ordered Zr0.5Ti0.5Mg2 [F-43m, cubic] was studied in ML-r2SCAN meta-GGA, where its unscreened plasma frequency equals 2.50 eV.